At the ML-r2SCAN meta-GGA level, amorphous SiO2/HfO2 with an oxide layer of 50% Tb and 50% Tm, at 3.6×10¹⁴ cations/cm² (remark: a learned potential made the glass; this method failed a lab check; the HfO2 is largely crystalline) shows a shift in threshold voltage of -0.329 V.